CdTe (F-43m), F on Te's site; ML-r²SCAN+rVV10 with HSE06 band edges (remark: further charges may be stable); (+/0) thermodynamic transition level above the valence band edge: 1.35 eV
BeCdSn2P4 (I-4), P vacancy; ML-HSE06 (remark: further charges may be stable); (+/0) thermodynamic transition level above the valence band edge: 0.48 eV
Ca4LaO(BO3)3 (Cm), point defect F_O; ML-HSE06 (remark: further charges may be stable); (+/0) thermodynamic transition level above the valence band edge: 5.30 eV
Sr6ZrO8 (Fm-3m), Nb on Zr's site; ML-r²SCAN with HSE06 band edges (remark: further charges may be stable); (+/0) thermodynamic transition level above the valence band edge: 4.42 eV
Cs2KYbNbO2F7 (P1), point defect Cs_K; ML-DD-RSH-CAM (remark: further charges may be stable); (+/0) thermodynamic transition level above the valence band edge: 2.95 eV
CsMgSiSbN4 (I-42d), point defect Ni_Mg; ML-r²SCAN with HSE06 band edges (remark: further charges may be stable); (+/0) thermodynamic transition level above the valence band edge: 1.09 eV
Ca2As2O7 (F222), point defect La_Ca; ML-HSE06 (remark: further charges may be stable); (+/0) thermodynamic transition level above the valence band edge: 4.83 eV
Ge5Si11 (P1), vanadium at the germanium position; ML-HSE06 (remark: further charges may be stable); (+/0) thermodynamic transition level above the valence band edge: 0.01 eV
Fe3CrO6 (I-4m2), Cl on O's site; ML-HSE06 (remark: further charges may be stable); (+/0) thermodynamic transition level above the valence band edge: 2.40 eV
TeSe2 (R-3m), interstitial Cu; ML-HSE06 (remark: further charges may be stable); (+/0) thermodynamic transition level above the valence band edge: 0.38 eV
Ac3YO6 (R-3), point defect V_Y; ML-r²SCAN with HSE06 band edges (remark: further charges may be stable); (+/0) thermodynamic transition level above the valence band edge: 0.95 eV
BaCN2 (Pnma), point defect Si_N; ML-HSE06 (remark: further charges may be stable); (+/0) thermodynamic transition level above the valence band edge: 1.81 eV
FrCuCoS2 (I-4m2), point defect Al_Fr; ML-HSE06 (remark: further charges may be stable); (+/0) thermodynamic transition level above the valence band edge: 0.93 eV
LuGe7Se6S3 (P-1), point defect Lu_Se; ML-DD-RSH-CAM (remark: further charges may be stable); (+/0) thermodynamic transition level above the valence band edge: 1.00 eV
Sc2Hf4O11 (C2/c), point defect Hf_Sc; ML-r²SCAN with HSE06 band edges (remark: further charges may be stable); (+/0) thermodynamic transition level above the valence band edge: 5.11 eV
rhombohedral SmOF, point defect N_O; ML-HSE06 (remark: further charges may be stable; 4f levels left out); (+/0) thermodynamic transition level above the valence band edge: 1.99 eV
CdP2 (I4122), Se on P's site; ML-DD-RSH-CAM (remark: further charges may be stable); (+/0) thermodynamic transition level above the valence band edge: 1.42 eV
BiMgVO5 (P21/c), point defect Al_Mg; ML-HSE06 (remark: further charges may be stable); (+/0) thermodynamic transition level above the valence band edge: 3.31 eV
GeS2 (P21/c), point defect S_Ge; ML-DD-RSH-CAM (remark: further charges may be stable); (+/0) thermodynamic transition level above the valence band edge: 1.74 eV
Ba3PO4N (P21/c), point defect H_i; ML-HSE06 (remark: further charges may be stable); (+/0) thermodynamic transition level above the valence band edge: 3.23 eV
Ba2BeTe3 (Pnma), point defect Te_Ba; ML-DD-RSH-CAM (remark: further charges may be stable); (+/0) thermodynamic transition level above the valence band edge: 0.44 eV
RbIn5S8 (P-42m), point defect Ba_Rb; ML-r²SCAN+rVV10 with HSE06 band edges (remark: further charges may be stable); (+/0) thermodynamic transition level above the valence band edge: 2.30 eV
Ca2Sn (Pnma), point defect Ge_Sn; ML-HSE06 (remark: further charges may be stable); (+/0) thermodynamic transition level above the valence band edge: 0.01 eV
Al2BN3 (R3m), point defect V_N; ML-r²SCAN with HSE06 band edges (remark: further charges may be stable); (+/0) thermodynamic transition level above the valence band edge: 3.91 eV